Predictions of a model fitted to DFT for possibly hypothetical materials (not calculations).

| Crystal | Symmetry | System | Functional | Remark | Result |
|---|---|---|---|---|---|
| Nb5Ge12 | R-3m | - | ML-r2SCAN | - | shear modulus 98 GPa |
| Ta2O3(SeO4)2 | R-3m | - | ML-r2SCAN | - | electronic permittivity by r2SCAN 3.82 |
| crystalline NbTaC₂/amorphous HfO₂ interface | - | - | ML-r2SCAN | a learned potential made the glass | unrelaxed work of separation 1.80 J/m² |
| P63/mmc Mg(0001) on I4/mcm Ta2Ni(110) | - | - | ML-r2SCAN+rVV10 | this method failed a lab check | work of separation 3.00 J/m² |
| Sr₃Cr₂WO₉ | P6₃/mmc, #194 | - | ML-HSE06 | - | electronic permittivity 4.73 |
| amorphous Mo39Ge38La23 oxide | - | - | ML-r2SCAN with HSE06's shift | a learned potential made the glass; this method failed a lab check | predicted Tauc gap 4.23 eV |
| Cs₂InSbSe₄ | P-1, #2 | - | ML-r2SCAN | - | static permittivity 10.4 |
| (100) Mg₂MnTi₂O₈ surface | C2/c, #15 | - | an ML model of the study of adsorption in HSE06 (starting from r2SCAN's structures) | - | adsorption energy of CO by HSE06 -0.18 eV |
| Li4CaF6 | P4/mmm | - | ML-r2SCAN | - | static permittivity 9.5 |
| (110) Hf₂In₄Sn surface | P4/mbm, #127 | - | ML-r2SCAN | - | surface energy 0.91 J/m2 |
| (110) LuNi₄Sn surface | F-43m, #216 | - | ML-r2SCAN | - | surface energy 1.71 J/m2 |
| vanadium (V) | Pm-3n, #223 | isolated In solute atom | ML-r2SCAN | - | heat of solution from its element 0.25 eV |
| SrGaF₅ | P2₁2₁2₁, #19 | - | ML-r2SCAN | - | mean electron mass 0.58 m_e |
| Y₄NiSe₂S | P2/m, #10 | - | ML-HSE06 | - | predicted band gap 0.00 eV |
| RbTmS₂ | R-3m, #166 | - | ML-optB86b-vdW | 4f levels left out | predicted band gap 2.22 eV |
| sodium orthogermanate (Na₄GeO₄) | P-1, #2 | F incorporated on the O sublattice (F_O) | ML-HSE06 | further charges may be stable | transition level above valence band (+1/0) 3.69 eV |
| Mn₇B₃Se₆ | P-3m1, #164 | - | ML-r2SCAN | - | plasma frequency 1.22 eV |
| Si₁₈B₆₁O₇H₁₄ glass (2.290 g/cm3) | - | - | ML-r2SCAN+rVV10 | a learned potential made the glass | Young's modulus 184 GPa |
| 1L ZrS₃/Ta(111) interface | - | - | ML-r2SCAN+rVV10 with HSE06 band edges | this method failed a lab check | electron barrier -0.03 eV |
| Bi3SbSe6 | P21/m | (10-2) surface | ML-r2SCAN+rVV10 | - | ionization energy 5.36 eV |
| GaP(110) with a HfCo₂ overlayer | - | - | ML-r2SCAN with HSE06 band edges | this method failed a lab check | electron barrier 1.07 eV |
| amorphous SrTiO₃ in contact with 1L MoS₂ | - | - | ML-r2SCAN with hybrid band edges | a learned potential made the glass; this method failed a lab check | electron barrier 3.11 eV |
| (101) Nb₂Cu surface | I4/mmm, #139 | - | ML-r2SCAN | - | surface energy 2.48 J/m2 |
| LaBi₂O₄Cl | P4/mmm, #123 | - | ML-r2SCAN | - | shear modulus 34.3 GPa |